Estimates, from a fitted model

# ML-estimated nanoindentation hardness [GPa]; ML-estimated melting point [kelvins]
SrAgBiO3 = 3.2 1221
Co0.96Fe0.015Ni0.029S0.996Sb0.75V0.25 = 7.5 1289
CdNi2Se3 = 2.1 1120
hexagonal Hf5Ga1.86Sn1.14 (No. 193) = 6.2 1991
Gd2C3 = 9 2134
tetragonal LaGeRu (No. 129) = 6.0 1796
Li0.04Na0.36CoO2 = 6.4 1251
BRh2 = 7.4 1614
Hf0.08Zr0.92B2 = 21 3446
Y4N7 = 11 1837
Ti0.73V0.27C = 33 3002
orthorhombic Hf5Ge4 (No. 62) = 7.0 2257
NdLi4Si4 = 5.2 1316
NiSi4 = 9 1083
Bi0.64Sb1.36Te3 = 0.62 864
B2Rh = 17 1771
BaGa2GeTe6 = 2.5 1009
W0.96S0.04B4.2 = 37 2543
SmRh3Mn2 = 4.8 1650
Sm3NbO7 (C2221) = 8.0 2305
KBi2Te2O2 = 1.4 892
Co2O8Tc3 = 8 1610
Hf2.31Ni2Sn0.69 = 11 1792
Bi1.92Al0.08Se3 = 1.2 964